Values estimated by a neural network for known or invented materials.

crystal & theory & n-type SBH [eV] \\
\hline
palladium(001)/magnesium fluoride (101) & ML-r²SCAN+rVV10 with HSE06 band edges & 3.79 \\